At the ML-r2SCAN with HSE06's shift level, a-Zr0.83Zn0.17O1.33N0.33 (remark: a learned potential made the glass; this method failed a lab check) shows an estimated optical gap E_opt from Tauc extrapolation of 3.61 eV.